Task: estimate the ML-r2SCAN result for the RuO2/Ge(100) interface.
Answer: interface energy per unit area -1.24 J/m²

Q: What does ML-r2SCAN give for CsRbO6 (I4/mcm) (at 300 K)?
A: The lattice thermal conductivity κ_pure of isotopically pure material is 0.92 W/(m·K).

Task: estimate the ML-r2SCAN result for orthorhombic PtPd2Cu3O6 (Pmna, #53).
Answer: effective mass of holes 2.36 m0

Q: What does ML-r2SCAN+rVV10 give for triclinic potassium hexachloropalladate(IV) (P1, #1)?
A: The E_f is -1.41 eV/atom.

Q: What does ML-r2SCAN+U give for neutral V_O in tetragonal ZrMnLi2O4 (P-4m2, #115) (O-rich)?
A: The formation energy is 6.22 eV.

Q: What does an ML model of a learned potential give for glassy As28Ge27S45?
A: The mass per unit volume is 3.42 g/cm^3.

Task: estimate the ML-r2SCAN+rVV10 result for monoclinic TaH7C8N3 (Pm, #6).
Answer: electron effective mass 3.6 m0

Q: What does ML-r2SCAN give for cubic Ru2IGe (Fm-3m, #225) (remark: without LO-TO splitting)?
A: The highest phonon wavenumber at q = 0 (without LO–TO splitting) is 238 cm-1.

Q: What does ML-r2SCAN+rVV10 with HSE06 band edges give for BaF2(110) (Fm-3m) on a Nb2O5(100) (C2/c) substrate, coincidence cell 3?
A: The valence band lineup (BaF2 measured from Nb2O5) is -1.69 eV.

Q: What does ML-r2SCAN give for CrNi12Si3 (P4/mmm)?
A: The free-carrier plasma frequency is 2.09 eV.

Q: What does ML-r2SCAN+rVV10 give for triclinic Li2XeIBr3 (P-1, #2)?
A: The effective mass of holes is 1.75 m0.

Task: estimate the ML-r2SCAN result for hexagonal Rh3Ni2Sr (P6/mmm, #191).
Answer: electrical resistivity at 300 K 22.7 uOhm cm

Task: estimate the ML-r2SCAN with HSE06's shift result for amorphous Mg58Ni42 oxide (remark: a learned potential made the glass; this method failed a lab check).
Answer: predicted optical gap E_opt from Tauc extrapolation 3.95 eV

Task: estimate the ML-r2SCAN result for Y2Ir5GaB2 (I4/mmm).
Answer: free-carrier plasma frequency 2.47 eV

Task: estimate the ML-r2SCAN result for the Cu(Tl) alloy at 700 K.
Answer: Gibbs energy of GB segregation -0.73 eV

Task: estimate the ML-r2SCAN+rVV10 result for the Mg2Tl2S5 bilayer (remark: this method failed a lab check).
Answer: separation work 0.324 J/m²

Q: What does ML-r2SCAN+rVV10 give for monoclinic Eu2(Te4O4)2(Te2O4)·4H2O (P21/c, #14)?
A: The electron effective mass is 1.35 m0.

Q: What does ML-r2SCAN with HSE06's shift give for glassy Al0.49Si0.47Na0.04O1.695 (remark: a learned potential made the glass; this method failed a lab check)?
A: The predicted optical gap E_opt from Tauc extrapolation is 6.26 eV.

Q: What does ML-r2SCAN give for the (201) face of monoclinic Ti2Mg6O9 (C2/m, #12)?
A: The ionisation energy is 2.27 eV.

Q: What does ML-r2SCAN give for monoclinic Ga2AuSr8 (C2/m, #12)?
A: The E_f is -0.31 eV/atom.

Q: What does ML-r2SCAN+rVV10 give for C9H10InNO2 (P-1)?
A: The K_0 is 13.8 GPa.

Q: What does ML-r2SCAN+rVV10 give for glassy Mg0.52Si0.48OxNy (N/(N+O) = 0.43) (remark: a learned potential made the glass)?
A: The Young's modulus is 146 GPa.

Q: What does ML-r2SCAN give for Y2Mg2Ti3Cr2S12 (P-1)?
A: The K_0 is 75 GPa.

Q: What does ML-HSE06 + spin-orbit coupling give for the Al0.0625Ga0.9375As0.4375Sb0.5625/In0.6875Al0.125Ga0.1875As0.5P0.5 heterojunction, (001) orientation, at the in-plane lattice constant of InP (remark: this method failed a lab check)?
A: The valence band lineup (Al0.0625Ga0.9375As0.4375Sb0.5625 measured from In0.6875Al0.125Ga0.1875As0.5P0.5) is 0.67 eV.

Q: What does an ML model of the study of adsorption in HSE06 (starting from r2SCAN's structures) give for the (110) face of orthorhombic Ga8Si (P2221, #17)?
A: The CO adsorption energy (HSE06) is -0.25 eV.

Task: estimate the ML-B3LYP result for NaLaTi15S32 (Pmm2).
Answer: optical permittivity ε_opt 9.4

Task: estimate the ML-r2SCAN result for an amorphous SiO2–HfO2 dielectric stack incorporating a layer of Al–Yb–O with cation fractions of 50% Al and 50% Yb (remark: a learned potential made the glass; this method failed a lab check; the HfO2 is largely crystalline).
Answer: ΔVt -0.084 V

Task: estimate the ML-r2SCAN result for amorphous Sb26Se42Ta32 (remark: a learned potential made the glass).
Answer: static dielectric constant ε_0 22.3

Task: estimate the ML-r2SCAN result for monoclinic ScLu15O24 (C2, #5).
Answer: effective mass of holes 4.6 m0

Task: estimate the ML-r2SCAN+rVV10 result for Na(110) bonded to VSi2(0001) (C40 structure) (remark: this method failed a lab check).
Answer: work of interfacial separation per unit area 1.08 J/m²

Task: estimate the ML-r2SCAN+rVV10 result for glassy Si0.59Nb0.28Ca0.13OxNy (N/(N+O) = 0.13) (remark: a learned potential made the glass).
Answer: density (d) 3.20 g/cm^3

Q: What does ML-r2SCAN give for Zn3Co on amorphous ZrO2 (remark: a learned potential made the glass; this method failed a lab check)?
A: The effective work function is 3.85 eV.